Estimates, from a fitted model

For each compound: ML-estimated Debye temperature [K]; ML-estimated melting point [K]; ML-estimated bulk modulus [GPa]; ML-estimated thermal conductivity [W/(cm K)]; ML-estimated formation enthalpy [eV/atom]
As2RbSn2 (R-3m, no. 166), 194, 990, 34.5, 0.0416, -0.35
Mo3Sn0.6Sb0.4C2, 421, 1900, 208, 0.129, -0.06
CoF6Ga, 413, 990, 32.7, 0.0416, -2.6
Ga2MgRh, 322, 1200, 105, 0.367, -0.56
CrI1.4Cl0.6O6, 231, 580, 26.3, 0.0135, -0.76
Sr2YCu2.94Co0.06O6.85, 441, 1600, 117, 0.057, -2.2
ErRh3Se4, 257, 1500, 119, 0.058, -0.9
CGeNi (P63/mmc, no. 194), 386, 1200, 157, 0.229, 0.12
Al2K3P3S12, 246, 890, 19.0, 0.0138, -1.0
SrHoF3, 305, 1500, 65, 0.0241, -3.5
F2Ir2Tb, 266, 1800, 172, 0.143, -2.1
MnRhSi, 402, 1600, 146, 0.105, -0.64
C4H4Cl2IN, 183, 490, 9.3, 0.0178, -0.10
La3Ni1.8Mn0.2B2N2.9, 329, 1700, 139, 0.105, -1.1
Cu8Pd3 (Pnma, no. 62), 315, 1300, 154, 2.11, -0.10
HfSeTa, 262, 2400, 87, 0.106, -0.9
Ag1.8Au1.2SnP7, 294, 1000, 77, 0.0163, -0.10
Cd0.9Fe0.1S, 221, 1400, 61, 0.0307, -0.73
LaRu4Pb12, 164, 1000, 71, 0.0424, -0.07
Co6DyGe6, 462, 1400, 162, 0.160, -0.36
CoNiSn2Zn2, 309, 980, 111, 0.319, -0.19
Nb5Ge0.6Sn1.4Mg, 326, 1900, 148, 0.102, -0.27
EuIn3, 180, 1200, 48.1, 0.241, -0.49
Ni0.035Fe0.015ZrTe3, 185, 1400, 40.9, 0.064, -0.8